According to ML-GGA-PBEsol, GaCu2GePd2Au4 in P4/mmm has a phonon-limited resistivity at 300 K of 12.5 μΩ cm. At the ML-r2SCAN+rVV10 level, C10H19N2O5As in Cc shows a hole mass of 13.6 m_e. According to ML-r2SCAN+U, TlCuPdF5 in P2_1/m has an estimated band gap of 1.09 eV. At the ML-r2SCAN meta-GGA level, Mg2GeO4 (magnesium orthogermanate) in Imma shows an electronic permittivity by r2SCAN of 3.20. At the ML-HSE06 + SOC level, In0.4375Al0.5625As/In0.4375Al0.125Ga0.4375As on InP(001) (remark: this method failed a lab check) shows an electron barrier from the first layer into the second of -0.45 eV. At the ML-r2SCAN+rVV10 level, HfCu4SiPbSe7 in P-1 shows a bulk modulus of 46.6 GPa. At the ML-r2SCAN+rVV10 level, Ca and Zn on each other's sites in Ca7ZnSe8 in F-43m (charge: 0) shows an energy to exchange two nearby atoms of -0.13 eV. At the ML-HSE06 hybrid DFT level, CsGaErTaO6 in I4_1/a shows a formation energy of -2.75 eV per atom.